GdRu2B2 (111) (Fddd) by ML-RPBE => adsorption energy of H by RPBE -0.78 eV
NdScN2 (P2/m), (001) surface by ML-RPBE => adsorption energy of N by RPBE 0.82 eV